Surrogate-model predictions

| compound | method | remark | ideal work of separation (W_sep) [J m-2] |
|---|---|---|---|
| PaAs(100)/AuSn4(010) junction | surrogate r2SCAN+rVV10 | - | 1.37 |
| W2B(001)/GaP(100) junction | surrogate r2SCAN+rVV10 | this method failed a lab check: work of separation | 3.9 |
| Be(10-10)/BeO2H2(001) junction | surrogate r2SCAN+rVV10 | this method failed a lab check: work of separation | 0.79 |
| cubic TaN(100)/PtS(101) junction | surrogate r2SCAN+rVV10 | this method failed a lab check: work of separation | 2.23 |